Machine-learning estimates, not calculations

crystal; space group; case; functional; migration energy [eV]
HfO2; Pca21; migration of interstitial Mn, polar orthorhombic, charge +2; estimated r2SCAN; 2.72